Machine-learning estimates for materials that may not exist (not first-principles results).

Calculations on Ni-Pd glass (33 at.% Pd, balance Ni) with ML-r²SCAN (remark: a learned potential made the glass) yield a formation energy per atom (E_form) of 0.2 eV per atom.
With ML-r2SCAN+rVV10, we obtain for Pnma BaCu2Se2(100) on P63/mmc SrCuAs(10-12) (remark: this method failed a lab check) a work of separation per unit area of 1.6 J/m2.
Calculations on crystalline Ir3Ag on amorphous ZrO2 with ML-r²SCAN (remark: a learned potential made the glass) yield a work of separation W_sep without relaxation of 1.3 J/m2.
Calculations on Dy₂GeF₂ (P-3m1, No. 164) with ML-HSE (remark: 4f levels left out) yield a predicted energy band gap of 0.3 eV.
With ML-r2SCAN+rVV10, we obtain for a single selenium impurity atom in bismuth (R-3m, No. 166) an enthalpy of solution from the pure element of -0.1 eV.
Calculations on Pd₂Bi₂Te (Cmc2₁, No. 36) with ML-r²SCAN yield a predicted energy band gap of 0.0 eV.
Calculations on amorphous Y39W37Te24 oxide with ML-r2SCAN+rVV10 (remark: a learned potential made the glass) yield a ρ of 5.8 g cm⁻³.
With ML-r²SCAN, we obtain for a Zr₃SnN(010) slab (Cmcm, No. 63) a work function φ of 4.5 eV.
Calculations on amorphous boron silicon aluminum calcium oxide (B₀.₄₈Si₀.₂₆Al₀.₁₆Ca₀.₁O₁.₅₈) with ML-r2SCAN with HSE06's shift (remark: a learned potential made the glass; this method failed a lab check) yield a predicted optical band gap (Tauc) of 7.3 eV.
With ML-r²SCAN, we obtain for amorphous As90La10 oxynitride with 37% N (remark: a learned potential made the glass) a predicted band gap Eg including band-tail states of 2.4 eV.
Calculations on Cu₆H₉Y₃O₂ (P2₁, No. 4) with ML-r2SCAN+rVV10 yield a mh of 1.8 m0.
With ML-r2SCAN+D3, we obtain for amorphous Ge-S-As-Se (36 at.% S, 25 at.% As and 3 at.% Se, balance Ge) (remark: a learned potential made the glass) a formation energy per atom (ΔEf) of -0.1 eV per atom.
With ML-r2SCAN+rVV10 with HSE06 band edges, we obtain for the silicon(100)/lead tetrafluoride (001) heterojunction a ΔEv (Si relative to PbF₄) of 3.2 eV.
Calculations on a NdRe₂(11-20) slab (P6₃/mmc, No. 194) with ML-RPBE yield an E_ads(H) from RPBE of -0.8 eV.
Calculations on interstitial Zn in ZnS (P3m1) with ML-DD-RSH-CAM (remark: further charges may be stable) yield a (+/0) CTL above the VBM of 3.0 eV.
With ML-r2SCAN and r2SCAN+rVV10, we obtain for Sr₃Ga₂As₄ (C2/c, No. 15) an optical permittivity ε_opt of 9.
With ML-r2SCAN+rVV10 with HSE06 band edges, we obtain for Y(0001) on ZnWO4(010) (wolframite structure) an n-SBH of 0.5 eV.
Calculations on EuZnGeSe₄ (Fddd, No. 70) with ML-HSE yield a predicted energy band gap of 1.3 eV.
Calculations on nickel monoaluminide (110) bonded to calcium tungstate (001) (scheelite structure) with ML-r2SCAN+rVV10 with HSE06 band edges yield an n-SBH of 1.1 eV.
With ML-r²SCAN, we obtain for RbSbOSe (Cc) a bulk modulus K of 15 GPa.
Calculations on Sr₃LaMg₂O₈ (P1, No. 1) with ML-r2SCAN+U yield a mh of 4 m0.
With ML-r2SCAN+rVV10, we obtain for bilayer MnSe2 (remark: this method failed a lab check) a separation energy per unit area of 0.32 J/m2.
With ML-r2SCAN+rVV10 with HSE06 band edges, we obtain for the beryllium aluminate (100)/strontium carbonate (001) heterojunction a ΔEv (BeAl₂O₄ relative to SrCO₃) of 0.9 eV.
With ML-r²SCAN, we obtain for the (11-1) surface of Sr3Ta2O8 (C2/c) a surface formation energy of 0.7 J/m2.